Machine-learning estimates, not calculations

formula; symmetry; system; functional; result
4H-SiC; -; Al_C-Ba_Si; ML-estimated DFT-HSE06; association energy (> 0 is attractive) for (Al_C-Ba_Si)²⁻ formed from Al_C¹⁻ + Ba_Si¹⁻ 0.67 eV
Si; -; Al_Si-Ga_Si; estimated DFT-HSE06; association energy (> 0 is attractive) for (Al_Si-Ga_Si)¹⁻ formed from Al_Si¹⁻ + Ga_Si¹⁻ + h⁺ 0.19 eV
monoclinic ZrO2; -; K_Zr-Ti_Zr; ML-predicted DFT-HSE06; association energy (> 0 is attractive) for (K_Zr-Ti_Zr)¹⁻ formed from K_Zr¹⁻ + Ti_Zr⁰ 1.01 eV
wurtzite GaN; P63mc; Mo on Ga's site next to Si on Ga's site; estimated DFT-HSE06; association energy (> 0 is attractive) for (Mo_Ga-Si_Ga)⁰ formed from Mo_Ga⁰ + Si_Ga¹⁺ + e⁻ 0.17 eV